Estimates, from a fitted model

For each compound: ML-estimated second-order elastic constant C44 [GPa]; ML-estimated volume per atom [Å³/atom]; ML-estimated Debye characteristic temperature [kelvin]; ML-estimated incompressibility [GPa]
Cl₃NaSr: 11.2 27 240 26.5
MgAu4: 43.9 16.8 180 135
F₆PbPd: 29.1 14.3 220 28.2
Eu6SiS4MoSe9: 23.0 25 200 53
DyO12: 7.6 14.9 250 19.6
Ca0.9La0.1: 13.8 43 220 18.9
Al₀.₉Ga₀.₁: 31.5 16.9 410 76